Machine-learning estimates for materials that may not exist (not simulated directly):

crystal; functional; remark; Vth change [V]
a-SiO2/a-HfO2 (oxide layer: 75% B + 25% W); ML-DFT (r2SCAN); "a learned potential made the glass; this method failed a lab check; the HfO2 is largely crystalline"; -0.197
a-SiO2/a-HfO2 (oxide layer: 50% Li + 50% V); ML-DFT (r2SCAN); "a learned potential made the glass; this method failed a lab check; the HfO2 is largely crystalline"; -0.723
a-SiO2/a-HfO2 (oxide layer: 75% Y + 25% P); ML-DFT (r2SCAN); "a learned potential made the glass; this method failed a lab check; the HfO2 is largely crystalline"; -0.345
a-SiO2/a-HfO2 (oxide layer: 50% Tm + 50% La); ML-DFT (r2SCAN); "a learned potential made the glass; this method failed a lab check; the HfO2 is largely crystalline"; -0.458
amorphous SiO2–HfO2 dielectric stack incorporating an interlayer of thorium oxide; ML-DFT (r2SCAN); "a learned potential made the glass; this method failed a lab check; the HfO2 is largely crystalline"; -0.413
a-SiO2/a-HfO2 (oxide layer: 50% Mg + 50% Li); ML-DFT (r2SCAN); "a learned potential made the glass; this method failed a lab check; the HfO2 is largely crystalline"; -0.648
a-SiO2/a-HfO2 (oxide layer: 75% Gd + 25% Pr); ML-DFT (r2SCAN); "a learned potential made the glass; this method failed a lab check; the HfO2 is largely crystalline"; -0.496
a-SiO2/a-HfO2 (oxide layer: 50% Dy + 50% Sn); ML-DFT (r2SCAN); "a learned potential made the glass; this method failed a lab check; the HfO2 is largely crystalline"; -0.201
amorphous SiO2/HfO2 with an oxide layer of 75% Mo and 25% Tm; ML-DFT (r2SCAN); "a learned potential made the glass; this method failed a lab check; the HfO2 is largely crystalline"; -0.180
amorphous SiO2/HfO2 with an oxide layer of 50% Mo and 50% Tc; ML-DFT (r2SCAN); "a learned potential made the glass; this method failed a lab check; the HfO2 is largely crystalline"; -0.226
amorphous SiO2/HfO2 with an oxide layer of 75% Mo and 25% Th; ML-DFT (r2SCAN); "a learned potential made the glass; this method failed a lab check; the HfO2 is largely crystalline"; -0.264
a-SiO2/a-HfO2 (oxide layer: 50% Po + 50% V); ML-DFT (r2SCAN); "a learned potential made the glass; this method failed a lab check; the HfO2 is largely crystalline"; -0.791
a-SiO2/a-HfO2 (oxide layer: 75% P + 25% Mo); ML-DFT (r2SCAN); "a learned potential made the glass; this method failed a lab check; the HfO2 is largely crystalline"; -0.457
a-SiO2/a-HfO2 (oxide layer: 75% B + 25% Ge); ML-DFT (r2SCAN); "a learned potential made the glass; this method failed a lab check; the HfO2 is largely crystalline"; -0.151
a-SiO2/a-HfO2 (oxide layer: 75% Cs + 25% Tm); ML-DFT (r2SCAN); "a learned potential made the glass; this method failed a lab check; the HfO2 is largely crystalline"; -1.746
amorphous SiO2/HfO2 with an oxide layer of 75% Y and 25% Tc; ML-DFT (r2SCAN); "a learned potential made the glass; this method failed a lab check; the HfO2 is largely crystalline"; -0.362
a-SiO2/a-HfO2 (oxide layer: 50% Li + 50% Zr); ML-DFT (r2SCAN); "a learned potential made the glass; this method failed a lab check; the HfO2 is largely crystalline"; -0.561
a-SiO2/a-HfO2 (oxide layer: 75% La + 25% Ga); ML-DFT (r2SCAN); "a learned potential made the glass; this method failed a lab check; the HfO2 is largely crystalline"; -0.517
amorphous SiO2/HfO2 with an oxide layer of 50% Sr and 50% U; ML-DFT (r2SCAN); "a learned potential made the glass; this method failed a lab check; the HfO2 is largely crystalline"; -0.481
a-SiO2/a-HfO2 (oxide layer: 50% P + 50% Ta); ML-DFT (r2SCAN); "a learned potential made the glass; this method failed a lab check; the HfO2 is largely crystalline"; -0.416
a-SiO2/a-HfO2 (oxide layer: 75% Sr + 25% Sn); ML-DFT (r2SCAN); "a learned potential made the glass; this method failed a lab check; the HfO2 is largely crystalline"; -0.914
amorphous SiO2–HfO2 dielectric stack incorporating an interlayer of thulium oxide; ML-DFT (r2SCAN); "a learned potential made the glass; this method failed a lab check; the HfO2 is largely crystalline"; -0.244
a-SiO2/a-HfO2 (oxide layer: 75% Dy + 25% Po); ML-DFT (r2SCAN); "a learned potential made the glass; this method failed a lab check; the HfO2 is largely crystalline"; -0.684
a-SiO2/a-HfO2 (oxide layer: 75% Mg + 25% Mo); ML-DFT (r2SCAN); "a learned potential made the glass; this method failed a lab check; the HfO2 is largely crystalline"; -0.279